ML-r2SCAN+rVV10 predicts that tetragonal MnAl(001)/orthorhombic Ca3VN3(001) (remark: this method failed a lab check) has an interface separation energy of 1.89 J/m².